Surrogate-model predictions

compound, method, remark, result
P4/mbm Nb3B2(110) on Fm-3m TiC(100), surrogate r2SCAN+rVV10, -, work of separation (WoS) 3.73 J/m2
Cd(101̄1) on top of HfRu(111), surrogate r2SCAN+rVV10, -, work of separation (WoS) 3.17 J/m2
ThSe₂(101) on top of SrBiO₃(010), surrogate r2SCAN+rVV10, -, work of separation (WoS) 1.2 J/m2
P42/nmc HfO2(001) on P63mc CdBr2(0001) [4H polytype], surrogate r2SCAN+rVV10, -, work of separation (WoS) 0.25 J/m2
Pt₃Sn(111)/Nb-terminated NbB₂(0001) (aluminium diboride structure), surrogate r2SCAN+rVV10, "this method has passed no lab check, and failed one on pairs that react", interfacial cleavage energy 4.93 J/m2
Ti₃O(0001) on top of TiW(111) [bcc (111)], surrogate r2SCAN+rVV10, -, work of separation (WoS) 4.72 J/m2
SrMg(110) on top of Cr₂AlC(101̄0), surrogate r2SCAN+rVV10, -, work of separation (WoS) 1.52 J/m2
P4/mmm FePt(100) on F-43m AlP(100), surrogate r2SCAN+rVV10, this method failed a lab check: work of separation, work of separation (WoS) 2.49 J/m2
Ir₃Ge₇(110) on top of Hf₃Al₃C₅(0001), surrogate r2SCAN+rVV10, -, work of separation (WoS) 2.88 J/m2
Na₂HgO₂(110) on top of Sc₂Te₃(001), surrogate r2SCAN+rVV10, -, work of separation (WoS) 0.8 J/m2
Pnma Sb2Se3(100) on P63/mmc LaSeF(10-12), surrogate r2SCAN+rVV10, -, work of separation (WoS) 0.4 J/m2
R-3m PtCoO2(0001) on Pnma PtSi(100), surrogate r2SCAN+rVV10, -, work of separation (WoS) 5 J/m2
Ba₂ZnO₃(010) on top of PbF₂(110), surrogate r2SCAN+rVV10, -, work of separation (WoS) 0.59 J/m2
Pm-3m LuMg(111) on P63/mmc AuSn(10-11), surrogate r2SCAN+rVV10, -, work of separation (WoS) 3.24 J/m2
P4/nmm LaCuOSe(101) on P4/nmm NdSF(001), surrogate r2SCAN+rVV10, -, work of separation (WoS) 0.9 J/m2
Nb(110) on top of LiBr(110), surrogate r2SCAN+rVV10, this method failed a lab check: work of separation, work of separation (WoS) 0.76 J/m2
P6422 TaSi2(10-10) on I-42d ZnSnP2(110), surrogate r2SCAN+rVV10, this method failed a lab check: work of separation, work of separation (WoS) 2 J/m2
Ir(111)/S-terminated Ti₂SC(0001) (211 MAX structure), surrogate r2SCAN+rVV10, "this method has passed no lab check, and failed one on pairs that react", interfacial cleavage energy 1.88 J/m2
PdHg(111) on top of Nb₅Si₃(101), surrogate r2SCAN+rVV10, -, work of separation (WoS) 3.34 J/m2
Mg(101̄0) on top of RuB₂(110), surrogate r2SCAN+rVV10, -, work of separation (WoS) 2.62 J/m2
Pm-3m PrMg(111) on I4/mmm In(101), surrogate r2SCAN+rVV10, -, work of separation (WoS) 2.07 J/m2
Pm-3m YMg(100) on Fm-3m HfN(100), surrogate r2SCAN+rVV10, -, work of separation (WoS) 1.91 J/m2
cubic HfO₂(111) on top of hexagonal MoS₂(0001), surrogate r2SCAN+rVV10, -, work of separation (WoS) 0.38 J/m2
Cu₂MgSiSe₄(110) on top of AlN(101̄0), surrogate r2SCAN+rVV10, -, work of separation (WoS) 0.95 J/m2
Ba(110)/BaO(001) (rock salt structure), surrogate r2SCAN+rVV10, this method failed a lab check: a work of adhesion's change between two substrates, interfacial cleavage energy 0.55 J/m2
Tl(101̄1) on top of PtS(100), surrogate r2SCAN+rVV10, this method failed a lab check: work of separation, work of separation (WoS) 1.79 J/m2
P63/mmc Sr(10-10) on Pm-3m RuAl(110), surrogate r2SCAN+rVV10, -, work of separation (WoS) 2.2 J/m2
Pd₃Sn(110) on top of LaSn₃(100), surrogate r2SCAN+rVV10, -, work of separation (WoS) 2.85 J/m2
Co₂B(101) on top of BiNbO₄(110), surrogate r2SCAN+rVV10, this method failed a lab check: work of separation, work of separation (WoS) 1.6 J/m2
LaBr₃(112̄0) on top of BAsO₄(100), surrogate r2SCAN+rVV10, -, work of separation (WoS) 0.2 J/m2
CsGeI₃(112̄0) on top of LaYO₃(100), surrogate r2SCAN+rVV10, -, work of separation (WoS) 0.45 J/m2
BaCl₂(001) on top of CdTe(111)B, surrogate r2SCAN+rVV10, -, work of separation (WoS) 0.53 J/m2